Rough figures, taken from calculations and perturbed at random.

Within approximate r2SCAN meta-GGA, the unrelaxed work of separation for amorphous SiO$_{2}$ covered by Cu$_{3}$Mo (remark: a learned potential made the glass) comes to about 0.40 J/m^2.
At the approximate r2SCAN+rVV10 level, the unrelaxed work of separation W$_{sep}$ for monolayer Bi2Te3 on Ti(11-20) (remark: the sheet didn't stay whole) is 4.3 J/m^2.
Property: unrelaxed work of separation W$_{sep}$; system: PdSe$_{2}$ monolayer on an Ag (110) electrode (remark: the sheet didn't stay whole); approximate r2SCAN+rVV10 value: 1.12 J/m^2.
For amorphous HfO$_{2}$ covered by AgMo (remark: a learned potential made the glass), we find the approximate r2SCAN meta-GGA unrelaxed work of separation to be 0.8 J/m^2.
Evaluating the unrelaxed work of separation for amorphous ZrO$_{2}$ covered by largely disordered Mg, with 4.5 O/nm² at the interface (remark: a learned potential made the glass) with approximate r2SCAN meta-GGA gives about 3.74 J/m^2.
